Surrogate-model predictions

[estimated r2SCAN+rVV10] I4/mmm TiAl3(101) on Cmcm FeAl6(111): work of separation W_sep = 2.93 J/m²
[estimated r2SCAN+rVV10] RuSb2(010) grown on CaMg2Sb2(0001): work of separation W_sep = 0.63 J/m²
[estimated r2SCAN+rVV10] Pt5Se4(001) grown on Au(110): work of separation W_sep = 1.44 J/m²
[estimated r2SCAN+rVV10] Ca(001) on Nb2O5(110) (B-type pentoxide structure) (remark: this method failed a lab check: a work of adhesion's change between two substrates): work of separation W_sep = 2.31 J/m²
[estimated r2SCAN+rVV10] TiSi2(001) [Fddd] grown on TaB(001): work of separation W_sep = 4.57 J/m²
[estimated r2SCAN+rVV10] Mg2Si(111) grown on TlSbTe2(0001): work of separation W_sep = 0.54 J/m²
[estimated r2SCAN+rVV10] Bi4Se3(0001) grown on SnO2(101) (remark: this method failed a lab check: work of separation): work of separation W_sep = 0.62 J/m²
[estimated r2SCAN+rVV10] NaTaO3(010) (orthorhombic perovskite type)/Ce(111) interface (remark: this method failed a lab check: a work of adhesion's change between two substrates): work of separation W_sep = 1.15 J/m²